(10-1)-oriented monoclinic BiSrAsS4 surface (space group P21) by ML-r2SCAN+rVV10 => predicted E_gap at the surface 1.71 eV
(10-1)-oriented triclinic K2SiS4 surface (space group P-1) by ML-r2SCAN+rVV10 => predicted E_gap at the surface 2.75 eV
(100)-oriented orthorhombic CaDyScSe4 surface (space group Pnma) by ML-r2SCAN+rVV10 (remark: 4f levels left out) => predicted E_gap at the surface 1.36 eV
(100)-oriented monoclinic Cu2HfS3 surface (space group C2/m) by ML-r2SCAN => predicted E_gap at the surface 0.94 eV
(11-1)-oriented monoclinic BTaO4 surface (space group P2/c) by ML-r2SCAN+U => predicted E_gap at the surface 3.81 eV
PrOCl (space group P4/nmm), (103) surface by ML-r2SCAN (remark: 4f levels left out) => predicted E_gap at the surface 4.59 eV
(010)-oriented monoclinic K2PaO2Cl4 surface (space group C2/m) by ML-r2SCAN+rVV10 => predicted E_gap at the surface 2.59 eV
orthorhombic sodium tetrafluoroaluminate (NaAlF4) (space group Cmcm), (001) slab by ML-r2SCAN => predicted E_gap at the surface 6.54 eV
(0001)-oriented trigonal TlAlW2O8 surface (space group P-3m1) by ML-r2SCAN+rVV10 => predicted E_gap at the surface 4.82 eV
(010)-oriented orthorhombic Li2MoTeO6 surface (space group Pnn2) by ML-r2SCAN => predicted E_gap at the surface 3.33 eV
Rb4Cu2HgO4 (space group Pbam), (130) surface by ML-r2SCAN+U => predicted E_gap at the surface 1.43 eV
(100)-oriented tetragonal K2MgSnO4 surface (space group I-4) by ML-r2SCAN => predicted E_gap at the surface 2.40 eV
orthorhombic barium orthogermanate (Ba2GeO4) (space group Fddd), (001) slab by ML-r2SCAN => predicted E_gap at the surface 3.88 eV
(01-1)-oriented triclinic Ba2La2MgTe2O12 surface (space group P-1) by ML-r2SCAN+U => predicted E_gap at the surface 2.72 eV
(110)-oriented tetragonal MgInAlTe4 surface (space group I-4) by ML-r2SCAN+rVV10 => predicted E_gap at the surface 1.56 eV
La2ZrTaN5 (space group Cmc21), (001) surface by ML-r2SCAN => predicted E_gap at the surface 0.73 eV